{"formula": "hexagonal ScWC2", "sg": "P63/mmc", "xc": "ML-DFT (r2SCAN)", "modulus of elasticity in shear [GPa]": 142}
{"formula": "trigonal Ta9O21(PO4)", "sg": "P31m", "xc": "ML-DFT (r2SCAN)", "modulus of elasticity in shear [GPa]": 69}
{"formula": "tetragonal NbCuMo", "sg": "I4mm", "xc": "ML-DFT (r2SCAN)", "modulus of elasticity in shear [GPa]": 67}
{"formula": "trigonal RhH3", "sg": "P-3m1", "xc": "ML-DFT (r2SCAN)", "modulus of elasticity in shear [GPa]": 27}